Estimates for ideal, clean interfaces

compound	theory	remark	work of separation [J/m²]
TiGe₂(010) [Fddd] covered by CoSn(10-10) [P6/mmm]	ML-r²SCAN+rVV10	-	2.5
LaOF(001) [P4/nmm] covered by NbB₂(10-11) [P6/mmm]	ML-r²SCAN+rVV10	this method failed a lab check: work of separation	1.3